Surrogate-model predictions

Within ML-HSE06, an empty Zr lattice site and W substituting for Zr on neighbouring sites in HfZrO4 (Pc) (an ordered alloy) (remark: shallow levels aren't counted) is found to have a +1/-2 level, VBM-referenced of 1.53 eV.

Sc on Si's site next to a vacancy of Si in 3C-SiC was studied in ML-HSE06 (remark: shallow levels aren't counted), where its ε(-1/-2) referenced to the valence band edge equals 1.95 eV.

A P_Hf substitution beside a Lu_Hf substitution in monoclinic HfO2 was studied in ML-estimated HSE06 (remark: shallow levels aren't counted), where its ε(-2/-4) above the valence band maximum equals 5.29 eV.

Within estimated HSE06, Lu replacing an Al atom paired with a Mn atom occupying an Al site in wurtzite AlN (remark: shallow levels aren't counted) is found to have a transition level above valence band (+2/+1) of 0.65 eV.

Within estimated HSE06, a complex of the Mg-on-Si substitution and the I_O substitutional defect at nearest-neighbour separation in low quartz (SiO2) (remark: shallow levels aren't counted) is found to have a transition level above valence band (+2/+1) of 1.24 eV.

Within estimated HSE06, the As-on-Al substitution immediately neighbouring Sc at a site normally held by Al in alpha-Al2O3 (R-3c) (remark: shallow levels aren't counted) is found to have a ε(+2/0) referenced to the valence band edge of 3.81 eV.

Al at a Si site paired with substitutional O on the N sublattice in β-Si3N4 was studied in ML-estimated HSE06 (remark: shallow levels aren't counted), where its E(0/-2) − E_VBM equals 4.79 eV.

Within ML-predicted HSE06, the 1NN complex of the Ga vacancy with substitutional Y on the Ga site in monoclinic Ga2O3 (remark: shallow levels aren't counted) is found to have a E(0/-1) − E_VBM of 1.57 eV.

Within surrogate HSE06, substitutional Na on the B site adjacent to the Be-on-B substitution in cubic BN (remark: shallow levels aren't counted) is found to have a ε(-2/-3) referenced to the valence band edge of 3.25 eV.